Estimated by a model fitted to DFT

CdCl2(0001) with a NdMg2(111) overlayer | ML-r2SCAN+rVV10 (remark: this method failed a lab check: work of separation) | interface separation energy 1.1 J/m^2